Surrogate-model predictions

compound & functional & remark & work of separation [J/m²] \\
\hline
F-43m VFeSb(100) on Pm-3m KTaO3(110) & surrogate r2SCAN+rVV10 & - & 1.4 \\
cubic CuI (110) covered by PbClF (001) & surrogate r2SCAN+rVV10 & - & 0.28 \\
HfSiS (001) covered by Cu₂GeTe₃ (010) & surrogate r2SCAN+rVV10 & - & 0.31 \\
NdCd (100) covered by LiTl (100) & surrogate r2SCAN+rVV10 & - & 1.77 \\
Bi₂O₂Te (103) covered by PrMg₂ (110) & surrogate r2SCAN+rVV10 & this method failed a lab check: work of separation & 2.39 \\
Co₂Al₉ (001) covered by MnBi (101̄0) & surrogate r2SCAN+rVV10 & - & 1.65 \\
SrP (101̄0) covered by Ir (100) & surrogate r2SCAN+rVV10 & this method failed a lab check: work of separation & 3.31 \\
BiTaO₄ (010) covered by BiGaO₃ (010) & surrogate r2SCAN+rVV10 & - & 1.54 \\